1. monolayer Sb2Te3 on Rh(111): ML-r2SCAN+rVV10 with HSE06 band edges (remark: this method failed a lab check) electron barrier -0.15 eV
2. SnSc7Ra3SbO18 (I4mm): ML-r2SCAN meta-GGA (remark: without LO-TO splitting) top optical phonon 742 cm-1
3. Rh3Pd9Sn6In13 (R3m): ML-HSE06 hybrid DFT predicted band gap 0.00 eV
4. TiS2/SnS monolayer contact: ML-r2SCAN+rVV10 unrelaxed work of separation 0.40 J/m²